Q: What does an ML model of a dielectric-dependent hybrid+SOC give for β-Al1.25Ga0.75O3/β-Al0.5Ga1.5O3 on β-AlIn0.5Ga0.5O3(001) (remark: this method failed a lab check)?
A: The valence band offset Ev(β-Al1.25Ga0.75O3) − Ev(β-Al0.5Ga1.5O3) is -0.2 eV.

Task: estimate the ML model of a dielectric-dependent hybrid+SOC result for the AgTaO3–Sr0.5Ca0.5Hf0.5Sn0.5O3 heterointerface on a (001) SrTiO3 substrate (remark: this method failed a lab check).
Answer: valence band offset Ev(AgTaO3) − Ev(Sr0.5Ca0.5Hf0.5Sn0.5O3) 1.3 eV

Task: estimate the ML model of a dielectric-dependent hybrid+SOC result for the β-Al1.25In0.5Ga0.25O3–β-Ga2O3 heterointerface on a (−201) β-Al1.5Ga0.5O3 substrate (remark: this method failed a lab check).
Answer: valence band offset Ev(β-Al1.25In0.5Ga0.25O3) − Ev(β-Ga2O3) 0.2 eV

Task: estimate the ML model of a dielectric-dependent hybrid+SOC result for the LaxY1−xAlO3 (x = 0.5)–KNbO3 heterointerface on a (001) CaTiO3 substrate (remark: this method failed a lab check).
Answer: valence band offset Ev(La0.5Y0.5AlO3) − Ev(KNbO3) -0.1 eV

Q: What does an ML model of a dielectric-dependent hybrid+SOC give for the β-(InxGa1−x)2O3 (x = 0.125)–β-(AlxGa1−x)2O3 (x = 0.375) heterointerface on a (010) β-Al0.75Ga1.25O3 substrate (remark: this method failed a lab check)?
A: The valence band offset Ev(β-In0.25Ga1.75O3) − Ev(β-Al0.75Ga1.25O3) is 0.0 eV.

Q: What does an ML model of a dielectric-dependent hybrid+SOC give for the SrxPb1−xSnO3 (x = 0.5)–SrHfO3 heterointerface on a (001) K0.5Na0.5TaO3 substrate (remark: this method failed a lab check)?
A: The valence band offset Ev(Sr0.5Pb0.5SnO3) − Ev(SrHfO3) is 1.0 eV.

Task: estimate the ML model of a dielectric-dependent hybrid+SOC result for LaInO3/KTaO3 on Sr0.5Pb0.5ZrO3(001) (remark: this method failed a lab check).
Answer: valence band offset Ev(LaInO3) − Ev(KTaO3) 0.0 eV

Task: estimate the ML model of a dielectric-dependent hybrid+SOC result for the BaZrO3–Sr0.5Pb0.5Zr0.25Hf0.75O3 heterointerface on a (001) BaSnO3 substrate (remark: this method failed a lab check).
Answer: valence band offset Ev(BaZrO3) − Ev(Sr0.5Pb0.5Zr0.25Hf0.75O3) -1.1 eV

Q: What does an ML model of a dielectric-dependent hybrid+SOC give for Ba0.5Ca0.5Zr0.5Hf0.5O3/KTa0.5Nb0.5O3 on SrTiO3(001) (remark: this method failed a lab check)?
A: The valence band offset Ev(Ba0.5Ca0.5Zr0.5Hf0.5O3) − Ev(KTa0.5Nb0.5O3) is -0.1 eV.

Task: estimate the ML model of a dielectric-dependent hybrid+SOC result for PbZr0.25Hf0.75O3/PbHf0.5Ti0.5O3 on BaSnO3(001) (remark: this method failed a lab check).
Answer: valence band offset Ev(PbZr0.25Hf0.75O3) − Ev(PbHf0.5Ti0.5O3) 0.0 eV

Task: estimate the ML model of a dielectric-dependent hybrid+SOC result for the AgSbO3–BaSnO3 heterointerface on a (001) LaAl0.75Ga0.25O3 substrate (remark: this method failed a lab check).
Answer: valence band offset Ev(AgSbO3) − Ev(BaSnO3) 1.2 eV

Q: What does an ML model of a dielectric-dependent hybrid+SOC give for the BaZrxGe1−xO3 (x = 0.25)–Sr0.5Pb0.5Hf0.25Ti0.75O3 heterointerface on a (001) AgNbO3 substrate (remark: this method failed a lab check)?
A: The valence band offset Ev(BaZr0.25Ge0.75O3) − Ev(Sr0.5Pb0.5Hf0.25Ti0.75O3) is -1.1 eV.